Surrogate-model predictions for known or invented materials.

Q: What does ML-r2SCAN give for Sr2HgAg (Fm-3m)?
A: The DOS at the Fermi level (SOC included) is 0.8 per eV per atom.

Task: estimate the ML-r2SCAN result for Pt4PbGa5 (P4/mmm).
Answer: unscreened Drude ħω_p 6.4 eV